Surrogate-model predictions

formula & symmetry & case & theory & remark & result \\
\hline
tungstenite (WS2) & P63/mmc & 1NN complex of the V_S defect with Te on the S sublattice & ML-estimated HSE06 & - & neutral binding energy 0.23 eV \\
α-quartz SiO2 & - & C_O-Sr_Si complex & surrogate HSE06 & shallow levels aren't counted & energy of the -1/-2 transition above the valence band top 5.78 eV \\
CdTe & - & Br in interstitial configuration [+1], zinc-blende & ML-r2SCAN & - & migration barrier 0.58 eV \\
zinc-blende GaAs & - & Mg on Ga's site next to Nb on Ga's site & ML-predicted HSE06 & - & binding energy (positive if they attract) (Fermi level at the conduction band's bottom) 0.05 eV \\
4H-silicon carbide & P6_3mc & defect pair of C-site Al and vanadium in an interstitial position & surrogate HSE06 & shallow levels aren't counted & (3+/2+) charge transition level above the VBM 0.15 eV \\
monoclinic ZrO2 & P21/c & W at a site normally held by Zr adjacent to a single F atom replacing O & ML-HSE06 & - & neutral binding energy 0.59 eV \\
monoclinic HfO2 & - & nearest-neighbour pair of Ag on the Hf sublattice and the N interstitial & ML-estimated HSE06 & shallow levels aren't counted & transition level for -1/-2 relative to the VBM 2.73 eV \\
β-Ga2O3 & - & W_Ga-O_i complex & surrogate HSE06 & - & binding energy of the pair in charge state -1 1.7 eV \\
Hf0.5Zr0.5O2 in hafnia's polar orthorhombic form, with Hf and Zr in alternate (001) planes & - & nearest-neighbor pair of Y on the Zr site and a Sb_Zr substitution & ML-HSE06 & - & charge-conserving binding energy for Sb_Zr(+1) + Y_Zr(-1) → Sb_Zr–Y_Zr(0) 0.23 eV \\
2H-AlN & - & complex of carbon at an aluminum site and substitutional tellurium on the nitrogen sublattice & ML-HSE06 & shallow levels aren't counted & ε(-1/-2) − E_V 4.43 eV \\
hafnon, HfSiO4 & - & La substituting for Si next to substitutional P on the Si sublattice & ML-HSE06 & shallow levels aren't counted & transition level above valence band (+2/+1) 0.74 eV \\
diamond (C) & - & one Ga atom in place of a host C atom adjacent to O substituting for C & estimated HSE06 & - & reaction energy gain for Ga_C(-1) + O_C(-1) → Ga_C–O_C(-2) 2.52 eV \\
β-Si3N4 & - & Sb interstitial with charge +1 & ML-predicted r2SCAN & - & migration enthalpy 0.08 eV \\
bixbyite In2O3 & - & interstitial H next to interstitial Na & surrogate HSE06 & - & binding energy, neutral complex from neutral partners -0.21 eV \\
anatase TiO2 & I41/amd & Sn on the Ti sublattice and one Cu atom in an interstitial position side by side & ML-predicted HSE06 & - & binding energy associated with Sn_Ti(0) + Cu_i(+3) → Sn_Ti–Cu_i(+3) 0.01 eV \\
theta-Al2O3 & - & first-neighbour pair formed by Sr at a site normally held by Al and Re substituting for Al & ML-HSE06 & - & energy gain upon Re_Al(+2) + Sr_Al(0) → Re_Al–Sr_Al(+2) 0.32 eV \\